Machine-learning estimates, not calculations

* HfO2 [Pca21], Lu on Hf's site next to Ta on Hf's site: ML-estimated HSE06 binding energy (positive if they attract) (Lu_Hf(-1) + Ta_Hf(-2) → Lu_Hf–Ta_Hf(-3)) -0.07 eV